Task: estimate the ML-r2SCAN+rVV10 and r2SCAN result for P₄SnSb₂Se [#176].
Answer: Fröhlich polaron coupling constant for holes 0.184

Q: What does ML-r²SCAN give for Ti₂Mg₃HfN₆ [#141]?
A: The Fröhlich polaron coupling constant for holes is 1.04.

Task: estimate the ML-r2SCAN+rVV10 and r2SCAN result for B1 potassium fluoride.
Answer: Fröhlich polaron coupling constant for holes 13.1

Q: What does ML-r²SCAN give for ZnCa₂P₂ [#194]?
A: The Fröhlich polaron coupling constant for holes is 0.73.

Q: What does ML-r²SCAN give for CsMg₆Zn₃PW₃O₂₁ [#4]?
A: The Fröhlich polaron coupling constant for holes is 9.8.

Q: What does ML-r2SCAN+rVV10 and r2SCAN give for AsOF [#9]?
A: The Fröhlich polaron coupling constant for holes is 3.7.

Q: What does ML-r²SCAN give for Zn₂HgS₃ [#43]?
A: The Fröhlich polaron coupling constant for holes is 1.32.

Q: What does ML-r²SCAN give for Si4Ge3PtO16 [P3]?
A: The Fröhlich polaron coupling constant for holes is 5.8.